Estimated by a model fitted to DFT

Ag₃PS₄ (010) on top of TeO₂ (110) | ML-estimated r2SCAN+rVV10 | separation work 0.43 J m⁻²
hexagonal Co (0001) on top of KErTe₂ (101̄4) | ML-estimated r2SCAN+rVV10 (remark: this method failed a lab check: work of separation) | separation work 1.41 J m⁻²
HoTl (111) on top of Nb (111) | ML-estimated r2SCAN+rVV10 | separation work 2.99 J m⁻²
TiGa₃ (112) on top of Cu₃Al (001) | ML-estimated r2SCAN+rVV10 | separation work 2.67 J m⁻²